Surrogate-model predictions

| Compound | Method | Remark | Work of interfacial separation [J/m^2] |
|---|---|---|---|
| Pnma MoGe2(001) on P63/mmc LiO(0001) | ML-r²SCAN+rVV10 | this method failed a lab check: work of separation | 0.99 |
| P2_1/c Co2Al9(001) grown on Im-3m Mo(100) | ML-r²SCAN+rVV10 | - | 4.89 |
| P4/nmm TaMoN(001) on Fm-3m GeTe(100) | ML-r²SCAN+rVV10 | this method failed a lab check: work of separation | 1.55 |
| Pm-3m TbMg(100) grown on R-3c Fe2O3(10-11) | ML-r²SCAN+rVV10 | this method failed a lab check: work of separation | 4.03 |
| P4/nmm InBi(001) grown on P4/mmm TaRu(101) | ML-r²SCAN+rVV10 | - | 2.05 |
| Im-3m Mo(100) grown on R-3c LaCuO3(01-12) | ML-r²SCAN+rVV10 | - | 5.98 |
| C2/m TaAs2(10-1) grown on P4_2/mnm CrO2(100) | ML-r²SCAN+rVV10 | - | 1.14 |
| P6_3/mmc Pt2B(10-10) grown on Pm-3m ScAl3(111) | ML-r²SCAN+rVV10 | - | 3.61 |
| P-42_1m AgYTe2(001) grown on I-43d Sc4C3(100) | ML-r²SCAN+rVV10 | - | 1.74 |
| P-6m2 MoP(0001) grown on R-3m BaGeF6(01-12) | ML-r²SCAN+rVV10 | this method failed a lab check: work of separation | 1.03 |
| I4/mmm VNi3(001) on Fd-3m MgCu2(111) | ML-r²SCAN+rVV10 | - | 3.91 |
| Fd-3m LaNi2(110) grown on Fm-3m Pt(111) | ML-r²SCAN+rVV10 | - | 4.11 |